# Surrogate-model predictions for known or invented materials (not calculations)

[ML-r2SCAN+rVV10] Ir(111)/B-ended CuAl2-type Ta2B(001) stack (remark: this method failed a lab check): separation work = 5.40 J/m2
[ML-HSE06 with spin–orbit coupling] Al0.0625Ga0.9375As0.5625Sb0.4375–In0.5Al0.5As heterointerface on a (001) ZnSe0.5Te0.5 substrate (remark: this method failed a lab check): VBO (Al0.0625Ga0.9375As0.5625Sb0.4375 relative to In0.5Al0.5As) = 0.63 eV
[ML-r²SCAN] Re5Rh2 in R-3m: enthalpy of formation = -0.01 eV atom⁻¹
[ML-HSE06 with spin–orbit coupling] In0.3125Al0.0625Ga0.625P–Hg0.125Mg0.875S heterointerface on a (001) GaAs substrate (remark: this method failed a lab check): VBO (In0.3125Al0.0625Ga0.625P relative to Hg0.125Mg0.875S) = 1.61 eV
[ML-DD-RSH-CAM] rhombohedral AgBO2 in R-3m, oxygen vacancy (remark: further charges may be stable): (1+/0) defect level above the top of the valence band = 2.33 eV
[an ML model of an optimally tuned hybrid with spin-orbit coupling] orthorhombic ordered GeSb0.5As1.5 in Pbam: estimated VBM–CBM gap = 1.20 eV
[an ML model of the study of adsorption in HSE06+D4 (starting from r2SCAN's structures)] orthorhombic Ta2ThP4 in Cmcm, (110) surface plane: adsorption energy of hydrogen from HSE06 with the D4 dispersion correction = -0.72 eV
[ML-r2SCAN+U] CoFe2Te4 in Fd-3m, neutral Co vacancy, Co-rich: defect formation enthalpy ΔHf = 0.37 eV